Learned estimates of DFT results for real and hypothetical materials (not calculations):

ML-r2SCAN+U shifted to the HSE06 gap predicts that CuAu2F8 in P21/c has an estimated blueshift of the absorption onset from the bandgap of 0.11 eV. ML-r2SCAN+rVV10 shifted to the HSE06 gap gives Rb2NbSCl5 in I4mm, No. 107 an estimated blueshift of the absorption onset from the bandgap of 0.36 eV. ML-r2SCAN shifted to the HSE06 gap gives KHg3F7 in C2/m, No. 12 an estimated blueshift of the absorption onset from the bandgap of 0.85 eV. ML-r2SCAN+rVV10 shifted to the HSE06 gap predicts that RbGdMgCl6 in P-31c, No. 163 has an estimated blueshift of the absorption onset from the bandgap of 0.10 eV. ML-r2SCAN+rVV10 shifted to the HSE06 gap gives Cs2KGaP2 in Ibam, No. 72 an estimated blueshift of the absorption onset from the bandgap of 0.27 eV. ML-r2SCAN shifted to the HSE06 gap predicts that KSc(TeO3)2 in Pnma, No. 62 has an estimated blueshift of the absorption onset from the bandgap of 0.24 eV. ML-r2SCAN shifted to the HSE06 gap predicts that Li2GaSbS4 in Pmn2_1, No. 31 has an estimated blueshift of the absorption onset from the bandgap of 0.24 eV. ML-r2SCAN+rVV10 shifted to the HSE06 gap predicts that Cs6H4S in Cmcm, No. 63 has an estimated blueshift of the absorption onset from the bandgap of 0.12 eV.